crystal; functional; remark; effective workfunction Φ_eff [eV]
Ir3Nb on amorphous Al2O3; ML-r2SCAN meta-GGA; "a learned potential made the glass; this method failed a lab check"; 4.64
amorphous Al₂O₃–largely disordered PdTi interface, with 7 O/nm² at the interface; ML-r2SCAN meta-GGA; "a learned potential made the glass; this method failed a lab check"; 4.29
amorphous HfO₂–largely disordered Sc₃Ir interface, with 2 O/nm² at the interface; ML-r2SCAN meta-GGA; "a learned potential made the glass; this method failed a lab check"; 3.45
BiTa on amorphous HfSiO4; ML-r2SCAN meta-GGA; "a learned potential made the glass; this method failed a lab check"; 4.39
amorphous Al₂O₃–NiSn interface; ML-r2SCAN meta-GGA; "a learned potential made the glass; this method failed a lab check"; 4.44
amorphous HfSiO₄–Pd₃Ga interface; ML-r2SCAN meta-GGA; "a learned potential made the glass; this method failed a lab check"; 4.77
crystalline TaZnN2 on amorphous HfSiO4; ML-r2SCAN meta-GGA; "a learned potential made the glass; this method failed a lab check"; 4.39
amorphous Al₂O₃–crystalline WZrC₂ interface; ML-r2SCAN meta-GGA; "a learned potential made the glass; this method failed a lab check"; 3.86